Learned estimates of DFT results for materials that may not exist (not first-principles results).

the Si/Si0.46875Ge0.4375Sn0.09375 heterojunction on a (001) Si0.25Ge0.75 substrate was studied in ML-HSE06 + SOC (remark: this method failed a lab check), where its electron barrier from the first layer into the second equals 0.58 eV.